Output of a DFT surrogate:

We ran ML-DFT (r2SCAN) on NiRu (P4/mmm) and found that its interband ε_2 at 5 eV is 5.65.
We ran ML-DFT (r2SCAN) on TaW3Mo8 (Cmmm, no. 65) and found that its interband ε_2 at 5 eV is 22.2.
When SrZrPt2Ge2 (P-3m1, no. 164) is calculated with ML-DFT (r2SCAN), the interband ε_2 at 5 eV is 8.28.
When CeYbSe3 (Cmcm, no. 63) is calculated with ML-DFT (r2SCAN), the interband ε_2 at 5 eV is 7.94.